hexagonal Tm6In2Se2S9 [#189] by ML-GW (G₀W₀@r2SCAN) (remark: 4f levels left out) -> estimated band gap 1.87 eV
rhombohedral Mg2Rh3Cu2 [#160], (10-11) slab by ML-RPBE -> DFT (RPBE) adsorption energy for H* -0.58 eV
TaMnNiGa [F-43m] by ML-hybrid DFT (HSE06) -> estimated band gap 0.00 eV
orthorhombic YPtSn2 [#63] by ML-DFT (r2SCAN) -> room-temperature resistivity 32.7 μΩ-cm